# Properties predicted by machine learning for real and hypothetical materials (not simulated directly)

ML-r²SCAN run on CaGeOSe2 [P212121, no. 19] finished: largest longitudinal d = 3.0 pC/N
ML-r²SCAN run on Zn8MnAl15O32 [C2/m, no. 12] finished: predicted band gap with spin-orbit coupling = 0.97 eV
ML-r²SCAN run on SnZrAg [Cmcm, no. 63] finished: sunlight absorbed by an opaque piece = 47.5 %
ML-r²SCAN+U shifted to the HSE06 gap run on La2TlCrO6 [P1, no. 1] finished: birefringence at long wavelengths = 0.078
ML-r²SCAN run on Sr2PdMn3Sn4 [P-4m2, no. 115] finished: absorption of a small sphere in water (700 to 1350 nm) = 6.65 μm²/μm³
ML-r²SCAN+rVV10 run on N10H18P2Sn [C2/c] finished: predicted least direct gap with spin-orbit coupling = 3.43 eV
ML-r²SCAN run on cubic dithallium trioxide, neutral O vacancy (VO) finished: change of the net moment by a vacancy = 0.008 μB
ML-r²SCAN run on Li2SrPbO4 [I-42m] finished: largest thickness coupling k2 = 10.10 %